Approximate values: calculated results with some random noise added.

Using approximate dielectric-dependent hybrid+SOC, we find that the hole barrier from the first layer into the second for BiScO3/CaZr0.5Ti0.5O3 on BiScO3(001) is 0.96 eV.
Evaluating the hole barrier from the first layer into the second for the Al₀.₆₈₇₅Ga₀.₃₁₂₅N/Al₀.₅₆₂₅Ga₀.₄₃₇₅N heterojunction grown on GaN(0001) (remark: this method failed a lab check: barrier for holes) with approximate HSE06+SOC gives about -0.09 eV.
The approximate dielectric-dependent hybrid+SOC prediction for the hole barrier from the first layer into the second of the NaNbO₃/LaScO₃ heterojunction grown on KNbO₃(001) is about 0.02 eV.
Modelling the GaSb/InAs heterojunction grown on InP₀.₆₈₇₅Sb₀.₃₁₂₅(001) with approximate HSE06+SOC, one finds that the hole barrier from the first layer into the second is 0.68 eV.
For the hole barrier from the first layer into the second for In0.3125Al0.5625Ga0.125P/In0.1875Al0.8125P on GaAs(001), the approximate HSE06+SOC value is about 0.16 eV.
For the AlAs₀.₄₃₇₅P₀.₅₆₂₅/GaP₀.₆₈₇₅Sb₀.₃₁₂₅ heterojunction grown on GaAs(001), the hole barrier from the first layer into the second expected from approximate HSE06+SOC is about -1.0 eV.
Approximate HSE06+SOC puts the hole barrier from the first layer into the second for the Zn₀.₃₁₂₅Cd₀.₆₈₇₅S/MgS heterojunction grown on GaAs(001) at about 1.33 eV.
The table lists the approximate HSE06+SOC hole barrier from the first layer into the second for the In₀.₁₈₇₅Al₀.₃₁₂₅Ga₀.₅As/In₀.₇₅Al₀.₂₅P heterojunction grown on AlAs₀.₆₂₅Sb₀.₃₇₅(001) as about 0.42 eV.
The approximate dielectric-dependent hybrid+SOC functional places the hole barrier from the first layer into the second for the β-Al₀.₂₅Ga₁.₇₅O₃/β-Ga₂O₃ heterojunction grown on β-Al₀.₂₅Ga₁.₇₅O₃(010) (remark: this method failed a lab check: barrier for holes) at about 0.1 eV.
When Al0.1875Ga0.8125N/In0.125Al0.4375Ga0.4375N on GaN(0001) (remark: this method failed a lab check: barrier for holes) is treated with approximate HSE06+SOC, the hole barrier from the first layer into the second is about -0.07 eV.
When the AlAs₀.₄₃₇₅Sb₀.₅₆₂₅/GaAs₀.₁₈₇₅Sb₀.₈₁₂₅ heterojunction grown on AlP₀.₃₁₂₅Sb₀.₆₈₇₅(110) is treated with approximate HSE06+SOC, the hole barrier from the first layer into the second is -0.72 eV.
Q: What is the approximate HSE06+SOC hole barrier from the first layer into the second for the In₀.₈₇₅Al₀.₁₂₅P/InAs₀.₃₇₅P₀.₆₂₅ heterojunction grown on InP(001)? A: -0.3 eV.
When the In₀.₀₆₂₅Al₀.₉₃₇₅As₀.₀₆₂₅P₀.₉₃₇₅/GaAs heterojunction grown on In₀.₂₅Al₀.₇₅P(001) is treated with approximate HSE06+SOC, the hole barrier from the first layer into the second is -1.1 eV.
Method: approximate HSE06+SOC; property: hole barrier from the first layer into the second; structure: the Si₀.₅₃₁₂₅Ge₀.₄₆₈₇₅/Si₀.₄₀₆₂₅Ge₀.₅₉₃₇₅ heterojunction grown on Si₀.₅Ge₀.₅(110); value: 0.11 eV.
The approximate dielectric-dependent hybrid+SOC prediction for the hole barrier from the first layer into the second of the YIn₀.₂₅Lu₀.₇₅O₃/SrTiO₃ heterojunction grown on KTaO₃(001) is about -0.06 eV.
Approximate HSE06+SOC predicts the hole barrier from the first layer into the second for the In₀.₃₇₅Ga₀.₆₂₅As₀.₅₆₂₅Sb₀.₄₃₇₅/InAs heterojunction grown on InAs(001) to be 0.31 eV.
The approximate HSE06+SOC prediction for the hole barrier from the first layer into the second of the Al₀.₇₅Ga₀.₂₅As₀.₃₁₂₅Sb₀.₆₈₇₅/InAs heterojunction grown on InP(001) is about 0.27 eV.
Approximate HSE06+SOC predicts the hole barrier from the first layer into the second for the AlSb/In₀.₁₈₇₅Al₀.₃₁₂₅Ga₀.₅Sb heterojunction grown on GaSb(001) to be about -0.42 eV.
